| Crystal | Space group | Theory | Predicted band gap [eV] |
|---|---|---|---|
| AlZn4Ba2SiO9F | I-4 | ML-r²SCAN | 3.40 |
| scandium beryllium silicide Sc2BeSi2 | C2/m | ML-r²SCAN | 0.00 |
| manganese vanadium chloride MnVCl4 | Imma | ML-r2SCAN+U+rVV10 | 2.99 |
| VZn2In | P4/mmm | ML-r²SCAN | 0.00 |